Machine-learned estimates follow: all values approximate what the named method would give, and none is a calculation or measurement. Some random noise has been added.

If you need the neutral-state binding energy for Ge with the S interstitial sitting right next to Li on a host lattice site, surrogate HSE06 gives about 2.5 eV.
Result for substitutional Ga sitting between the Eu film and the Ge(001) surface (remark: an idealized interface), surrogate r2SCAN level, dopant segregation energy (positive if the dopant prefers the semiconductor interior to every interface site): -0.8 eV.
Our surrogate HSE06 estimate of the pair binding strength (energy by which the neutral pair lies below its separate neutral constituents) for one Ni atom in place of a host Si atom as a nearest neighbour of Cr on the Si sublattice in SiGe, ordered as zinc blende (the real alloy is random) is about 0.2 eV.
Within the surrogate HSE06 approximation, the defect-pair binding energy (all species neutral, positive for attraction) for a complex of an empty Al lattice site and the Sb-on-Al substitution at nearest-neighbour separation in θ-Al2O3 takes the value about 7.7 eV.
Within surrogate r2SCAN, the dopant segregation energy (positive if the dopant prefers the semiconductor interior to every interface site) for one Hf atom in an interstitial position at an interface site in the Ir/Si(111) stack (remark: an idealized interface) comes to about -3.16 eV.
Turning to a pair of adjacent defects in litharge-type SnO comprising Si occupying one Sn site and Cr substituting for Sn, the surrogate HSE06 pair stabilization energy (energy saved by combining two neutral defects into a neutral complex) amounts to -0.1 eV.
Surrogate r2SCAN+rVV10 | corundum-type Ga2O3(11-20) covered first with 9.1 atoms of S per square nanometre and then with Rh(001) (remark: this method failed a lab check: a work of adhesion's change between two substrates) | relaxed work of adhesion | 0.3 J/m2
For a system consisting of the nearest-neighbour pair of the Ga_Ge substitutional defect and substitutional C in germanium, the surrogate HSE06 neutral-pair binding energy (positive when the pair is more stable than its separate neutral parts) is 0.2 eV.
If surrogate HSE06 is used for a substitutional Fe atom immediately neighbouring the Ni_i defect in Ge, the resulting neutral-pair binding energy is 1.5 eV.
If surrogate HSE06 is used for Cu at an interstitial site added to a single Sn3V defect in germanium (remark: all defects neutral), the resulting interstitial trapping energy is 2.3 eV.
Surrogate HSE06 | an interstitial S atom adjacent to Cu occupying one Ge site in SiGe (F-43m) | neutral-pair binding energy (positive when the pair is more stable than its separate neutral parts) | 1.6 eV
With exchange and correlation described by surrogate r2SCAN, the work of separation (relaxed, with the impurity staying on whichever surface gives the lower energy) for the Ag(001)-on-anti-rutile-type Ti2N(101) interface carrying F at 2.3 atoms per nm² (remark: not checked against measurements) is 1.04 J/m2.
Checked the surrogate r2SCAN segregation energy per dopant atom for an extra Pd atom between lattice sites at the interface of Si(001) with an overlayer of amorphous Ta0.9Nb0.1O2.5 (remark: an idealized interface; a learned potential made the glass) and got about -0.1 eV.
For a defect pair in Si (Fd-3m) with the Fe-on-Si substitution next to the Hf interstitial, surrogate HSE06 gives the neutral-pair binding energy (positive when the pair is more stable than its separate neutral parts) as 2.4 eV.
